Read every value below as a machine-learned estimate of what the stated method would give, not as a calculation or measurement. Some random noise has been added.

The value we adopt for the ML-estimated HSE06 complex binding energy (sum of the two neutral formation energies minus that of the neutral pair) of the F_O substitutional defect next to Sr occupying one Al site in Al2O3 (C2/m) is 6.2 eV.
If you need the segregation energy for Sb on a host lattice site sitting between the W (bcc) film and the Ge(110) surface (remark: an idealized interface), ML-estimated r2SCAN gives -1.23 eV.
Estimated neutral-pair binding energy for the product of an extra Au atom between lattice sites falling into a vacancy on the Sr sublattice in SrTiO3 (I4/mcm) (ML-estimated HSE06): 3.87 eV.
Estimated pair binding energy (energy of the isolated neutral defects minus that of the neutral pair) for the 1NN complex of Au occupying one Sn site with interstitial S in SnO (P4/nmm) (ML-estimated HSE06): 0.5 eV.
The neutral complex binding energy obtained with ML-estimated HSE06 for monolayer MoSe2 containing an adsorbed Cr atom and Sb substituting for Mo as nearest neighbours is about 2.8 eV.
For reference, the ML-estimated HSE06 neutral-state binding energy for Ag at a site normally held by Si and S occupying one C site on neighbouring sites in SiC (F-43m) is 3.1 eV.
The entry for Al substituting for Ge and Li at an interstitial site in adjacent positions in the Ge (Fd-3m) lattice records the ML-estimated HSE06 binding energy (neutral pair relative to its separate neutral parts, positive if bound) as about 1.2 eV.
In ML-estimated HSE06, the binding energy associated with a single P atom replacing O with F substituting for O as its nearest neighbour in monoclinic HfO2 (remark: all defects neutral) is about 2.9 eV.
Our ML-estimated r2SCAN estimate of the interfacial segregation energy for the Fe_i defect at the interface of amorphous La0.8Si0.2O1.6 on Si(001) (remark: an idealized interface; a learned potential made the glass) is about -0.57 eV.
At the ML-estimated HSE06 level, the binding energy (cost of moving the two defects far apart, all species neutral) for the nearest-neighbour pair of an interstitial Co atom and substitutional Au on the Al site in wurtzite AlN is about 4.81 eV.
For the binding energy (neutral pair relative to its separate neutral parts, positive if bound) for the first-neighbour pair formed by Ti occupying one Zn site and Ag at an interstitial site in wurtzite ZnO, the ML-estimated HSE06 value is 0.1 eV.
Q: What is the ML-estimated HSE06 pairing energy (isolated neutral defects minus neutral pair, positive if bound) for germanium with an extra Li atom between lattice sites sitting right next to the Mn-on-Ge substitution? A: 1.6 eV.
According to ML-estimated r2SCAN, the segregation energy (energy change on moving the dopant from inside the semiconductor to its most stable interface site) for Se substituting for Ge where Mo3Si meets Ge(001) (remark: an idealized interface) equals -2.5 eV.
Question: For InGaZnO4 with an empty Zn lattice site sitting right next to W on the In sublattice (remark: all defects neutral), what is the pairwise binding energy in ML-estimated HSE06? Answer: about 2.6 eV.
The ML-estimated HSE06 result for the neutral-pair binding energy of a single Se atom replacing Si as a nearest neighbour of a single Zn interstitial in SiGe is about 1.4 eV.
ML-estimated HSE06 capture energy (drop in energy on adding one neutral interstitial to the neutral cluster) for an interstitial Ta atom held at a dopant-vacancy complex of composition Be4V in silicon: 2.5 eV.
The ML-estimated HSE06 prediction for the pairwise binding energy of the nearest-neighbour configuration of the Na_Ga substitutional defect and Ta occupying one In site in InGaZnO4 (P2/m) (remark: all defects neutral) is about 3.9 eV.
